Formula	Symmetry	Theory	Electron effective mass [m_e]
As4Sr4Te	P-43n, no. 218	ML-r²SCAN+rVV10	1.14